Estimates, from a fitted model

compound | ML-estimated thermal conductivity [W/m·K]
K2ZrTeO6, 6.4
BOPrSe, 4.54
AlErO3, 6.7
Ba2.4Sr5.6Re2W3O24, 1.28
KDySe2, 2.72
La2.2Dy0.8AlGe0.5S7, 0.95
ScGeSe3, 2.78
Co3MnP, 4.86
As4Hg3P6Sn3Zn6, 1.42
Ge2Te6Zn3 (space group P-31c), 1.53
BeCu6S13Sn3Zn3, 3.02
Mn2Te4V, 1.37
Ag2As2Bi2Se8Sn, 0.409
FeSbY, 3.92
Se3ZnZr, 1.47
MnNbNi (space group F-43m), 11.5